A fitted model's guesses for real and hypothetical materials (not first-principles results).

ML-r2SCAN run on NaLiGaBi (P4/nmm) finished: predicted band gap E_g = 0.0 eV